## amorphous Bi56Ta37Hf7 oxide
ML-r2SCAN+rVV10 results
remark: a learned potential made the glass
modulus of elasticity: 66 GPa